ML-r²SCAN gives tetragonal ScTi₂Ru₂ (#127) a volume-normalized absorption cross section of a small nanosphere in water (700–1350 nm) of 3.63 μm²/μm³.
ML-r²SCAN predicts that monoclinic Y₂La₃O₆ (#12) has a volume-normalized absorption cross section of a small nanosphere in water (700–1350 nm) of 14.1 μm²/μm³.
ML-r²SCAN predicts that Mg2YPt2 (P21/m) has a volume-normalized absorption cross section of a small nanosphere in water (700–1350 nm) of 5.14 μm²/μm³.
ML-r²SCAN predicts that tetragonal La₂YPd₄Sb₃ (#115) has a volume-normalized absorption cross section of a small nanosphere in water (700–1350 nm) of 6.65 μm²/μm³.
ML-r²SCAN gives Hf2RhGe3 (Cm) a volume-normalized absorption cross section of a small nanosphere in water (700–1350 nm) of 4.43 μm²/μm³.
ML-r2SCAN+rVV10 gives tetragonal NiCu₂GeP₄ (#139) a volume-normalized absorption cross section of a small nanosphere in water (700–1350 nm) of 4.61 μm²/μm³.
ML-r²SCAN predicts that LuAu3 (Pmmn) has a volume-normalized absorption cross section of a small nanosphere in water (700–1350 nm) of 4.30 μm²/μm³.
ML-r²SCAN predicts that monoclinic Ca₂Au₂Ge (#15) has a volume-normalized absorption cross section of a small nanosphere in water (700–1350 nm) of 5.00 μm²/μm³.